Surrogate-model predictions

Formula	System	Theory	Remark	Thermodynamic +1/0 level above the valence band [eV]
4H-SiC	Se atom occupying a Si site beside Ga on the Si site	ML-estimated HSE06	shallow levels aren't counted	2.38